At the ML-r²SCAN+rVV10 level, monoclinic SnBi₂TeS₂I₂ in P2₁/m, monoclinic shows an electron band mass of 0.33 m0. According to ML-r2SCAN meta-GGA, trigonal Hf₆Zr₈Ti₅Mn₃Ir₁₈ in P31m, trigonal has a predicted electronic band gap of 0.00 eV. At the ML-r2SCAN meta-GGA level, orthorhombic La₂GeSi in Amm2, orthorhombic shows a bulk elastic modulus of 67 GPa. According to ML-r2SCAN meta-GGA, TlNaZn2Si4O10F2 in C2/m has a low-frequency dielectric constant of 7.8. At the ML-r2SCAN meta-GGA level, orthorhombic La₄NS₃ in Cmmm, orthorhombic shows an electrical resistivity at 300 K of 36.1 μΩ-cm. At the ML-r2SCAN meta-GGA level, trigonal RbErF₄ in P3, trigonal (temperature: 300) shows an isotope-pure κph at T = 300 K, averaged over directions (BTE, r2SCAN) of 1.89 W/m-K. According to an ML model of a learned potential, melt-quenched amorphous Si-Sr-Ta-O-N (cation ratio Si:Sr:Ta = 64:29:7, N/(N+O) = 0.2) has a ρ_mass of 3.58 g/cm³. According to ML-r²SCAN+U, with HSE06's ε∞, orthorhombic Co₃Te₃PbO₁₀ in Pccn, orthorhombic has a low-frequency dielectric constant of 14.9. According to ML-r²SCAN+rVV10, melt-quenched amorphous aluminum lanthanum yttrium oxide (La/(Al+La+Y) = 0.47, Y/(Al+La+Y) = 0.05) (remark: a learned potential made the glass) has a per-atom formation energy of -3.53 eV atom⁻¹. At the ML-r2SCAN meta-GGA level, Rb2Ba3C3O11 in I213 shows a low-frequency dielectric constant of 9.2. According to ML-HSE06+SOC, the junction between Cd₀.₆₈₇₅Zn₀.₃₁₂₅Se and AlSb₀.₃₁₂₅As₀.₆₈₇₅ on InP(001) (remark: this method failed a lab check) has a ΔEv (Zn₀.₃₁₂₅Cd₀.₆₈₇₅Se relative to AlAs₀.₆₈₇₅Sb₀.₃₁₂₅) of -0.83 eV. According to an ML model of a dielectric-dependent hybrid+SOC, the junction between BaSn₀.₅Hf₀.₅O₃ and BiScO₃ on LaYO₃(001) (remark: this method failed a lab check) has a ΔEc (BiScO₃ relative to BaHf₀.₅Sn₀.₅O₃) of -2.02 eV.